Estimates, from a fitted model

<!-- RbNb₀.₈P₀.₂Se₂O₇ ML-estimated band gap: 2.80 electronvolts -->

<!-- CdS4SiTi6 ML-estimated linear thermal expansion coefficient: 14 10⁻⁶/K -->

<!-- ZrTb₄Se₄O₄ ML-estimated band gap: 1.18 electronvolts -->

<!-- LiNd₂O₆Os ML-estimated Debye characteristic temperature: 414 K -->

<!-- FeNaPSe₃ ML-estimated band gap: 1.03 electronvolts -->

<!-- HO3Br ML-estimated thermal conductivity: 1.2 W m⁻¹ K⁻¹ -->

<!-- MnSiP2 ML-estimated band gap: 1.60 electronvolts -->

<!-- Ba₀.₁₆Cd₀.₈₄Te ML-estimated band gap: 2.20 electronvolts -->

<!-- Nd4LuP2 ML-estimated Debye characteristic temperature: 224 K -->

<!-- Ru₂Cd₂C₇ ML-estimated linear thermal expansion coefficient: 11 10⁻⁶/K -->

<!-- Zr2.38Ni2Si0.62 ML-estimated Debye characteristic temperature: 332 K -->

<!-- Al₀.₁Ge₄Bi₁.₉Te₇ ML-estimated atomic volume: 29.1 Å³ -->

<!-- HoNi₀.₈₇₄Co₀.₀₄₆Sb ML-estimated Debye characteristic temperature: 312 K -->

<!-- Ga₅Eu ML-estimated atomic volume: 20.9 Å³ -->

<!-- Mo₄Li₂Ba₄O₁₇ ML-estimated static dielectric constant: 10 -->

<!-- Cu₂GeTeS₄ ML-estimated band gap: 1.30 electronvolts -->